{"formula": "trigonal Mg1 O6 Pb2 Ta1", "sg": "P-31c", "xc": "ML-r²SCAN", "real dielectric function ε_1(633 nm)": 5.0}
{"formula": "TiZn8", "sg": "I4/mmm", "xc": "ML-r²SCAN", "real dielectric function ε_1(633 nm)": -5.7}
{"formula": "hexagonal Ag9 In2 Rh4 Y1 Zn2", "sg": "P6/mmm", "xc": "ML-r²SCAN", "real dielectric function ε_1(633 nm)": -5.1}
{"formula": "tetragonal La2 P3 Sc1", "sg": "I4/mmm", "xc": "ML-r²SCAN", "real dielectric function ε_1(633 nm)": 8.5}
{"formula": "CaCuY2", "sg": "P21/m", "xc": "ML-r²SCAN", "real dielectric function ε_1(633 nm)": -5.7}
{"formula": "tetragonal Fe1 In3 Ni14 Rb1 V1", "sg": "I-4", "xc": "ML-r²SCAN", "real dielectric function ε_1(633 nm)": -10.7}
{"formula": "InTi2GaC", "sg": "P4/mmm", "xc": "ML-r²SCAN", "real dielectric function ε_1(633 nm)": 11.6}
{"formula": "Ca4Y4Mn3Fe", "sg": "Cmcm", "xc": "ML-r²SCAN", "real dielectric function ε_1(633 nm)": -4.7}
{"formula": "hexagonal Fe2 Gd2 I1", "sg": "P6_3/mmc", "xc": "ML-r²SCAN", "real dielectric function ε_1(633 nm)": 6.5}
{"formula": "orthorhombic Al3 Hf6 Pd3 Zn14", "sg": "Immm", "xc": "ML-r²SCAN", "real dielectric function ε_1(633 nm)": -1.1}
{"formula": "HfZrTi4", "sg": "F-43m", "xc": "ML-r²SCAN", "real dielectric function ε_1(633 nm)": 0.5}
{"formula": "NbZn4Mo3Pt", "sg": "P-6m2", "xc": "ML-r²SCAN", "real dielectric function ε_1(633 nm)": 3.9}
{"formula": "rhombohedral Ag1 As3 Ni3", "sg": "R-3m", "xc": "ML-r²SCAN+rVV10", "real dielectric function ε_1(633 nm)": -3.5}
{"formula": "ScNb3AlSi3", "sg": "I4/mmm", "xc": "ML-r²SCAN", "real dielectric function ε_1(633 nm)": 5.0}
{"formula": "hexagonal C8 Nb3 Sb7 Ti9 Zr7", "sg": "P-62m", "xc": "ML-r²SCAN", "real dielectric function ε_1(633 nm)": 2.3}
{"formula": "tetragonal Al1 Ga2 La1 Pd1", "sg": "P4/nmm", "xc": "ML-r²SCAN", "real dielectric function ε_1(633 nm)": -3.0}
{"formula": "monoclinic Hf2 Sc2 Zr3", "sg": "C2/m", "xc": "ML-r²SCAN", "real dielectric function ε_1(633 nm)": -0.6}
{"formula": "tetragonal Ag1 Ca2 Co1 N1", "sg": "P4/mmm", "xc": "ML-r²SCAN", "real dielectric function ε_1(633 nm)": 0.9}
{"formula": "trigonal Au2 Ge1 Mg18 Mn2 Zn8", "sg": "P3", "xc": "ML-r²SCAN", "real dielectric function ε_1(633 nm)": -20.8}
{"formula": "trigonal S1 Te1", "sg": "P-3m1", "xc": "ML-r²SCAN+rVV10", "real dielectric function ε_1(633 nm)": 8.6}
{"formula": "monoclinic La2 Rh1 Sn2", "sg": "C2/m", "xc": "ML-r²SCAN+rVV10", "real dielectric function ε_1(633 nm)": 4.1}
{"formula": "TiTaAl", "sg": "P63/mmc", "xc": "ML-r²SCAN", "real dielectric function ε_1(633 nm)": 3.0}
{"formula": "tetragonal Ag12 Cu1 Sn3", "sg": "P4/mmm", "xc": "ML-r²SCAN", "real dielectric function ε_1(633 nm)": -18.2}
{"formula": "tetragonal Ba1 Cu2 Ge2", "sg": "P4/nmm", "xc": "ML-r²SCAN", "real dielectric function ε_1(633 nm)": -5.5}